The numbers that follow are not calculations or measurements: all are machine-learned estimates of what the specified method would give. Some random noise has been added.

We consider W at an interstitial site and the P_N substitutional defect in adjacent positions in the AlN lattice, for which the surrogate HSE06 binding energy (separated minus paired, all defects neutral) is about 1.8 eV.
If surrogate HSE06 is used for Au at an interstitial site paired with a single C interstitial at nearest-neighbour distance in GeO2 (P42/mnm), the resulting defect binding energy (pair and separate parts all uncharged, positive means bound) is 0.9 eV.
Applied to one Ge atom in place of a host Al atom next to the Ti_i defect in zinc-blende AlAs, surrogate HSE06 gives the neutral complex binding energy as 0.6 eV.
For the first-neighbour pair formed by the P_O substitutional defect and one Ni atom in an interstitial position in rock-salt MgO, the binding energy (separated minus paired, all defects neutral) at the surrogate HSE06 level of theory is 4.7 eV.
[surrogate HSE06] The neutral-pair binding energy (positive when the pair is more stable than its separate neutral parts) for the first-neighbour pair formed by a vacancy on the W sublattice and the Al-on-W substitution in WSe2 (P63/mmc) is 0.5 eV.
What does surrogate HSE06 give for the pair binding energy (neutral charge states, negative if unbound) of a pair of adjacent defects in ZnSe (F-43m) comprising an extra Ta atom between lattice sites and the Pd_i defect? 1.1 eV.
Property: neutral-state binding energy; system: an interstitial Na atom in the first coordination shell of one H atom in place of a host O atom in hexagonal La2O3; surrogate HSE06 value: 2.3 eV.
Result for the 1NN complex of one S atom in place of a host O atom with one N atom in place of a host O atom in monoclinic ZrO2, surrogate HSE06 level, binding energy (cost of moving the two defects far apart, all species neutral): 0.29 eV.
Evaluating the neutral-pair binding energy for F at an interstitial site adjacent to the B interstitial in TiO2 (P42/mnm) with surrogate HSE06 gives 3.8 eV.
Estimated association energy (energy released on pairing, with all species neutral) for a complex of F at an interstitial site and one Si atom in place of a host Sn atom at nearest-neighbour separation in SnO (P4/nmm) (surrogate HSE06): about 3.0 eV.
The value we adopt for the surrogate HSE06 binding energy (cost of moving the two defects far apart, all species neutral) of the nearest-neighbour pair of the Pt-on-Cd substitution and the V_Te defect in CdTe is 0.8 eV.
The neutral-pair binding energy (positive when the pair is more stable than its separate neutral parts) for substitutional Br on the Se site next to the S adatom in monolayer MoSe2, according to surrogate HSE06, is about 2.6 eV.
